# Machine-learning estimates for real and hypothetical materials (not calculations)

Calculations on VBaF4 in Cmcm, no. 63 with ML-HSE06 hybrid DFT yield a predicted bandgap energy of 3.6 eV.

With ML-HSEsol, we obtain for Zn16CdCa7Sb16 in P3m1, no. 156 a predicted bandgap energy of 0.4 eV.